# ML estimates for known or invented materials (not first-principles results)

formula & symmetry & system & method & result \\
\hline
orthorhombic ScTiCr intermetallic & Pnma, #62 & (101) face & ML-RPBE & adsorption energy of CO by RPBE -2.82 eV \\
rhombohedral zinc titanium oxide ZnTiO$_3$(11$\bar{2}$0) surface & R$\bar{3}$, #148 & - & ML-RPBE & adsorption energy of N by RPBE 2.18 eV \\
rhombohedral Sr$_3$Ag$_7$Al$_2$ intermetallic & R$\bar{3}$m, #166 & (10$\bar{1}$1) face & ML-RPBE & adsorption energy of CO by RPBE -0.74 eV \\
rhombohedral potassium sodium copper sulfide KNaCu$_6$S$_4$(11$\bar{2}$3) surface & R$\bar{3}$m, #166 & - & ML-RPBE & adsorption energy of H by RPBE 0.74 eV \\
hexagonal hafnium silicide HfSi$_2$(11$\bar{2}$0) surface & P6$_4$22, #181 & - & an ML model of the study of adsorption in HSE06+D4 (starting from r2SCAN's structures) & adsorption energy of S by HSE06+D4 -2.52 eV \\
tetragonal CaH$_4$Au$_5$(001) surface & P4/mmm, #123 & - & ML-RPBE & adsorption energy of CH3 by RPBE 1.00 eV \\
TaNb14Sn & P4/mmm & (111) surface & an ML model of the study of adsorption in HSE06+D4 (starting from r2SCAN+rVV10's structures) & adsorption energy of S by HSE06+D4 -3.64 eV \\
monoclinic Y$_3$CoCu intermetallic & C2/m, #12 & (20$\bar{1}$) face & ML-RPBE & adsorption energy of OOH by RPBE 1.36 eV \\